## BaSn<sub>3</sub>O<sub>4</sub> in P-62c, No. 190, point defect H<sub>i</sub>
an ML model of the study of a defect (r2SCAN, against HSE06's band edges) results
remark: further charges may be stable
energy of formation of the defect with the Fermi energy at the gap centre, in the growth limit that favours it: 1.3 eV

## face-centered cubic palladium, dilute solid solution of vanadium
ML-r2SCAN meta-GGA results
solution energy referenced to the solute's elemental chemical potential: -1.5 eV

## Cr<sub>6</sub>BMg(11-1) surface in C2, No. 5
ML-RPBE results
DFT (RPBE) adsorption energy for N*: -1.8 eV

## BaAg<sub>2</sub>SnSe<sub>4</sub>(001) surface in I222, No. 23
ML-r2SCAN meta-GGA results
surface energy: 0.3 J/m2

## single-layer molybdenum disulfide–a-Sc<sub>0.9</sub>Zr<sub>0.1</sub>O<sub>1.55</sub> interface
ML-r2SCAN with hybrid band edges results
remark: a learned potential made the glass; this method failed a lab check
conduction band discontinuity ΔE<sub>c</sub> (positive if higher in Sc<sub>0.9</sub>Zr<sub>0.1</sub>O<sub>1.55</sub>): 2.7 eV

## Li<sub>4</sub>MoO<sub>4</sub>(001) surface in I4/m, No. 87
ML-r2SCAN meta-GGA results
IP: 3.6 eV

## MnC10O2Br8H8 in P-1
ML-r2SCAN+rVV10 and HSE06 results
static dielectric constant: 4.5

## MgAl<sub>2</sub>Se<sub>4</sub> spinel(311) surface, from the bulk band edges
ML-r2SCAN meta-GGA results
IP: 6.6 eV

## monolayer PtSe2 on Os(0001)
ML-r2SCAN+rVV10 with HSE06 band edges results
remark: this method failed a lab check
Φ<sub>Bn</sub>: 1.1 eV

## Bi<sub>2</sub>NiCrO<sub>6</sub> in Cm, No. 8
ML-r2SCAN+U results
formation energy from the elements: -1.5 eV atom⁻¹

## InGaP<sub>2</sub>(110) with an yttrium arsenide overlayer
ML-r2SCAN meta-GGA results
interfacial energy per unit area (γ<sub>int</sub>): 0.3 J/m2

## Ga<sub>3</sub>AsO<sub>6</sub> in P4/mmm, No. 123
ML-GGA-PBEsol results
high-frequency dielectric constant: 4.4